Q: What does ML-DFT (r2SCAN) give for tetragonal Pd<sub>5</sub>Te<sub>4</sub> (space group I4/m)?
A: The bulk modulus is 84 GPa.

Q: What does ML-DFT (r2SCAN) give for hexagonal La<sub>3</sub>Co<sub>2</sub>IrSn<sub>3</sub> (space group P-62m)?
A: The width of the hyperbolic region is 0.000 eV.

Q: What does ML-r2SCAN with HSE06 band edges give for a vanadium substitutional on calcium in olivine-type Ca<sub>2</sub>SnS<sub>4</sub> (remark: further charges may be stable)?
A: The trap depth E<sub>c</sub> − E<sub>t</sub> (0/-) is 0.07 eV.

Q: What does ML-DFT (r2SCAN) give for La2NiAu3In4 (space group P-4m2)?
A: The imaginary relative permittivity (2nk) at 633 nm is 14.7.